Estimates, from a fitted model

# ML-estimated shear modulus G [GPa]; ML-estimated melting temperature [K]; ML-estimated formation enthalpy [eV/atom]
NiCr₂C = 101, 1700, -0.12
HgSr₂Se₃ = 21.0, 1400, -1.6
Fe₀.₄₃Ni₀.₅₇ = 72, 1600, -0.06
Ga₃ErC₃ = 111, 1700, -0.20
Ga₂SrDy₂O₇ = 77, 1900, -3.1
AlSbMo = 88, 1800, -0.26
Fe₀.₉₇Pd₀.₀₃ = 75, 1700, 0.02
ErK₃H₆ = 15.3, 940, -0.41
Cr2Al0.95Mn0.05C = 106, 1800, -0.17
AlSiMn = 119, 1500, -0.33
PrO₄ = 30.6, 1100, -2.0
Mg₁.₃₃Co₁.₆₇O₄ = 84, 1900, -2.0
La₀.₀₆Sr₀.₉₄Hg = 16.2, 1100, -0.54
MoC = 238, 2900, -0.19
Si₁.₉₅Ge₀.₀₅N₂O = 95, 2100, -1.8
Cr7Al3 = 105, 1700, -0.10
SnSi3S4 = 19.9, 990, -0.58
CdCoCuSb = 35.6, 980, -0.02
Ge₂P₂Se [#36] = 25.8, 1000, -0.21
Rh₇In₃ = 65, 1600, -0.26
Ti3GaC2 = 127, 2300, -0.9
Ni₂TiO₄ = 75, 2000, -2.1
Ti5Ge3C = 101, 2100, -0.8
V₀.₉Ru₀.₁B₁.₉₇ = 218, 2800, -0.68